Machine-learning estimates, not calculations

Within ML-predicted r2SCAN, vacancy-assisted diffusion of substitutional Zr on Si sites in SiC (space group F-43m) (3C, charge state +2) is found to have a migration barrier of 4.82 eV.
Within ML-estimated HSE06, the As-O pair (As(B)–O(As)) in c-BAs is found to have a binding energy Eb for (As(B)–O(As))^{-1} from As(B)^{0} + O(As)^{-1} (positive = bound) of 2.27 eV.
Within ML-estimated HSE06, the Pd-Y pair (Pd(C)–Y(C)) in C (space group Fd-3m) (remark: shallow levels aren't counted) is found to have a trap depth Ec − Et (+1/0) of 2.99 eV.
Vacancy-assisted diffusion of substitutional Ga on O sites in yttrium oxide (Y2O3) (space group Ia-3) (bixbyite, charge state +1) was studied in ML-predicted r2SCAN, where its migration barrier equals 2.4 eV.